{"compound": "SiC", "space_group": "P63mc", "system": "P substitutional on Si", "method": "ML-HSE06", "remark": "further charges may be stable", "charge-state transition level (0/1-) referenced to the VBM [eV]": 3.22}